Surrogate-model predictions

{"compound": "Fd-3m YNi2(111) on P42/ncm AuI(001)", "method": "ML-estimated r2SCAN+rVV10", "remark": "this method failed a lab check: work of separation", "W_sep [J/m2]": 1.97}
{"compound": "P63/mmc La(0001) on P-3m1 Sb2Te(0001)", "method": "ML-estimated r2SCAN+rVV10", "W_sep [J/m2]": 2.01}
{"compound": "Ni(001) on WSi2(110) (molybdenum disilicide structure)", "method": "ML-estimated r2SCAN+rVV10", "remark": "this method has passed no lab check, and failed one on pairs that react", "W_sep [J/m2]": 4.69}
{"compound": "hexagonal Zr(10-10)/rhombohedral B(01-12) stack", "method": "ML-estimated r2SCAN+rVV10", "remark": "this method failed a lab check: work of separation", "W_sep [J/m2]": 5.28}
{"compound": "orthorhombic Ta5B6(010)/rhombohedral BaSiF6(10-10) stack", "method": "ML-estimated r2SCAN+rVV10", "remark": "this method failed a lab check: work of separation", "W_sep [J/m2]": 0.45}
{"compound": "tetragonal YSi2(001)/orthorhombic Pd3Te2(110) stack", "method": "ML-estimated r2SCAN+rVV10", "W_sep [J/m2]": 2.67}
{"compound": "trigonal SrZn2As2(10-11)/cubic CaSe(100) stack", "method": "ML-estimated r2SCAN+rVV10", "W_sep [J/m2]": 0.78}
{"compound": "Al(111) coating on HfSi(210) (FeB type)", "method": "ML-estimated r2SCAN+rVV10", "remark": "this method has passed no lab check, and failed one on pairs that react", "W_sep [J/m2]": 2.3}
{"compound": "CoAl(110) coating on MgF2(101) (rutile type)", "method": "ML-estimated r2SCAN+rVV10", "remark": "this method failed a lab check: a work of adhesion's change between two substrates", "W_sep [J/m2]": 0.6}
{"compound": "tetragonal MgF2(100)/tetragonal SrHBr(001) stack", "method": "ML-estimated r2SCAN+rVV10", "W_sep [J/m2]": 0.21}
{"compound": "orthorhombic WP2(021)/rhombohedral Ga2O3(10-11) stack", "method": "ML-estimated r2SCAN+rVV10", "remark": "this method failed a lab check: work of separation", "W_sep [J/m2]": 1.48}
{"compound": "K(110) on Mo2N(001) (anti-anatase structure)", "method": "ML-estimated r2SCAN+rVV10", "remark": "this method has passed no lab check, and failed one on pairs that react", "W_sep [J/m2]": 0.82}
{"compound": "body-centered cubic Nb(110)/hexagonal Ru7B3(11-20) stack", "method": "ML-estimated r2SCAN+rVV10", "W_sep [J/m2]": 5.95}
{"compound": "cubic V3Sb(111)/hexagonal CaAgP(0001) stack", "method": "ML-estimated r2SCAN+rVV10", "remark": "this method failed a lab check: work of separation", "W_sep [J/m2]": 1.78}
{"compound": "hexagonal La(0001)/rhombohedral MoS2(0001) stack", "method": "ML-estimated r2SCAN+rVV10", "remark": "this method failed a lab check: work of separation", "W_sep [J/m2]": 1.32}
{"compound": "orthorhombic Zr3AlN(001)/cubic Si(111) stack", "method": "ML-estimated r2SCAN+rVV10", "remark": "this method failed a lab check: work of separation", "W_sep [J/m2]": 2.98}